Properties predicted by machine learning (not first-principles results).

ML-HSE06 + SOC predicts that GaAs0.9375P0.0625/Zn0.8125Mg0.1875S0.375Te0.625 on InP(001) has a predicted Eg(GaAs0.9375P0.0625) of 0.72 eV.
ML-DFT (r2SCAN) gives trigonal Ca7Al7CuP10O15 [P312] a vibrational free energy F_vib at T = 50 K of 66.9 meV/atom.
ML-DFT (r2SCAN) predicts that hexagonal Ti2Al3N [P63/mmc] has a reflectance (λ = 450 nm) of 50.4 %.
ML-r2SCAN with HSE06 band edges predicts that a magnesium-on-indium substitution in tetragonal ZnIn2SnP4 [I-42m] (remark: further charges may be stable) has a (-/0) CTL below the CBM of 1.44 eV.
ML-DFT (r2SCAN) predicts that orthorhombic Y2HfTiIr2 [Ibam] has a T_vis of a 10 nm film of 29.4 %.
ML-DFT (r2SCAN) predicts that orthorhombic Au3Ir2Cu [Cmmm] has a Pugh ratio (K/G) of 4.15.
ML-r2SCAN+rVV10 gives monoclinic Zn7Ge16Ir [C2/c] a reflectance (λ = 650 nm) of 52.5 %.
ML-DFT (r2SCAN) gives Rh6Zn5As [P321] an ε2 at 1 eV excluding the intraband (Drude) term of 26.6.